the strontium titanium oxide Sr4Ti3O10 in Cmce was studied in ML-r²SCAN, where its high-frequency relative permittivity equals 4.9. the uranium zirconium fluoride UZrF10 in P-1 was studied in ML-r²SCAN and r²SCAN+rVV10, where its εs equals 7.